Estimated by a model fitted to DFT

ML-estimated r2SCAN+rVV10 run on PtO2(010) (Pnnm) on RbI(110) (Fm-3m) finished: W_sep = 0.4 J m⁻²
ML-estimated r2SCAN+rVV10 run on ScB2(0001) (P6/mmm) on Nb(110) (Im-3m) finished: W_sep = 7.4 J m⁻²
ML-estimated r2SCAN+rVV10 run on Ir3Si4(100) (Pnma) on Tm(0001) (P6_3/mmc) finished: W_sep = 3.9 J m⁻²
ML-estimated r2SCAN+rVV10 run on P4/mbm Nb3B2(111) on P4/mmm MnIr(101) finished: W_sep = 4.4 J m⁻²